Calculated results with some random noise added

baddeleyite-type HfO2, defect pair of Cu in an interstitial position and Lu substituting for Hf; approximate HSE06; binding energy (positive if they attract) (Lu_Hf(-1) + Cu_i(-1) → Lu_Hf–Cu_i(-2)): 0.01 eV
alpha-quartz SiO2, defect pair of a vacancy on the O sublattice and C substituting for O; approximate HSE06 (remark: C_O–v_O(-1) has rearranged away from the named sites; C_O–v_O(-2) has rearranged away from the named sites); transition level below conduction band (-1/-2): 1.17 eV
hexagonal La2O3, defect pair of a vacancy on the La sublattice and Ge substituting for La; approximate HSE06 (remark: the host may rearrange around Ge_La–v_La(+1); Ge_La–v_La can rearrange into a lower defect; the host may rearrange around v_La(0)); binding energy (positive if they attract) (Ge_La(+1) + v_La(0) → Ge_La–v_La(+1)): 0.7 eV
InP, defect pair of Si substituting for In and S substituting for P; approximate HSE06 (remark: at or just beyond a band edge in HSE06); transition level above valence band (+1/0): 1.86 eV
GaN, defect pair of F substituting for N and Be substituting for Ga; approximate HSE06; transition level below conduction band (+1/-1): -0.06 eV
2H-WSe2 (space group P63/mmc, no. 194), defect pair of N substituting for Se and Mo substituting for W; approximate HSE06 (remark: at or just beyond a band edge in HSE06); transition level above valence band (+1/0): 0.26 eV
GaAs, defect pair of Si substituting for Ga and Cu substituting for Ga; approximate HSE06; binding energy (positive if they attract) (between neutral defects): 1.34 eV
diamond (C), Al-vacancy complex; approximate HSE06 (remark: Al_C–v_C(-3) may not be converged); transition level above valence band (-2/-3): 4.14 eV
β-Si3N4, defect pair of a vacancy on the N sublattice and O substituting for N; approximate HSE06 (remark: the host may rearrange around O_N–v_N(-4); O_N–v_N(-4) may not be converged; the host may rearrange around O_N(-3); some electrons of O_N(-3) may be the host's own); binding energy (positive if they attract) (O_N(-3) + v_N(-1) → O_N–v_N(-4)): 1.3 eV
cuprite Cu2O, C(i) migration, q=0; approximate r²SCAN (remark: In r2SCAN the search met a form with two or more host atoms on other elements' sites, 1.3 eV under the path's top); migration barrier (in all three dimensions): 1.29 eV
Si2N2O (space group Cmc21), Au migration by the interstitial mechanism, orthorhombic, charge -1; approximate r²SCAN; migration barrier (along [0 0 1]): 0.65 eV
diamond cubic Si (space group Fd-3m), Sn on Si's site next to interstitial C; approximate HSE06; binding energy (positive if they attract) (Sn_Si(0) + C_i(+1) → Sn_Si–C_i(+1)): 0.56 eV
4H-SiC, defect pair of O substituting for C and Al substituting for Si; approximate HSE06; binding energy (positive if they attract) (Al_Si(-1) + O_C(+2) → Al_Si–O_C(+1)): 1.4 eV
InGaZnO4 (space group P2/m), Ga on Zn's site next to a vacancy of In, an ordered alloy; approximate HSE06 (remark: Ga_Zn–v_In can rearrange into a lower defect); binding energy (positive if they attract) (Ga_Zn(+1) + v_In(-3) → Ga_Zn–v_In(-2)): 0.98 eV
MgO (space group Fm-3m), N on O's site next to a vacancy of Mg; approximate HSE06 (remark: N_O–v_Mg can rearrange into a lower defect); transition level above valence band (-2/-3): 3.74 eV
ZnSe, defect pair of a vacancy on the Zn sublattice and In substituting for Zn; approximate HSE06; binding energy (positive if they attract) (between neutral defects): 2.51 eV
CdTe, tellurium divacancy; approximate HSE06; transition level above valence band (+4/+2): 0.73 eV
c-BN, defect pair of S substituting for N and Mg substituting for B; approximate HSE06; transition level above valence band (+1/0): -0.11 eV
beta-Ga2O3 (space group C2/m), Mg on Ga's site next to interstitial Ga; approximate HSE06; binding energy (positive if they attract) (Mg_Ga(-1) + Ga_i(+1) → Mg_Ga–Ga_i(0)): 0.38 eV
AlAs, defect pair of C substituting for As and C substituting for As; approximate HSE06; binding energy (positive if they attract) (between neutral defects): -0.72 eV
zircon-type HfSiO4, As(i) migration, q=+3; approximate r²SCAN; migration barrier (in all three dimensions): 1.65 eV
ZnTe, defect pair of a vacancy on the Zn sublattice and P substituting for Te; approximate HSE06 (remark: P_Te–v_Zn can rearrange into a lower defect); binding energy (positive if they attract) (Fermi level at mid-gap): -0.85 eV
anatase TiO2, N(i) migration, q=+3; approximate r²SCAN; migration barrier (in all three dimensions): 1.6 eV
zinc-blende ZnS, defect pair of Na substituting for Zn and Al substituting for Zn; approximate HSE06; binding energy (positive if they attract) (between neutral defects): 3.69 eV
rutile SnO2, vacancy-mediated W diffusion on the Sn sublattice, q=-2; approximate r²SCAN; migration barrier (along [0 0 1]): 4.08 eV
ZnO, defect pair of a native Zn interstitial and S substituting for O; approximate HSE06; binding energy (positive if they attract) (Fermi level at the conduction band's bottom): 0.54 eV
rhombohedral LaAlO3, defect pair of N substituting for O and Mg substituting for Al; approximate HSE06; binding energy (positive if they attract) (Fermi level at the valence band's top): 0.99 eV
HfZrO4 (space group Pc), Si on Hf's site next to interstitial O, an ordered alloy; approximate HSE06 (remark: some electrons of Si_Hf–O_i(-4) may be the host's own; Si_Hf–O_i(-4) may not be converged); transition level above valence band (-2/-4): 5.27 eV
AlN, defect pair of Be substituting for Al and Be substituting for Al; approximate HSE06; binding energy (positive if they attract) (Be_Al(-1) + Be_Al(0) → Be_Al–Be_Al(-1)): -0.02 eV
alpha-Al2O3 (space group R-3c), C on Al's site next to Mg on Al's site; approximate HSE06 (remark: C_Al–Mg_Al(-4) has rearranged away from the named sites; the host may rearrange around C_Al–Mg_Al(-4); C_Al–Mg_Al(-4) may not be converged; the host may rearrange around C_Al(-3)); binding energy (positive if they attract) (C_Al(-3) + Mg_Al(-1) → C_Al–Mg_Al(-4)): -0.67 eV
C-type Y2O3, defect pair of a vacancy on the O sublattice and Hf substituting for Y; approximate HSE06; transition level below conduction band (+3/+2): 3.19 eV
argutite (GeO2), defect pair of N substituting for O and F substituting for O; approximate HSE06; binding energy (positive if they attract) (F_O(+1) + N_O(0) → F_O–N_O(+1)): 0.18 eV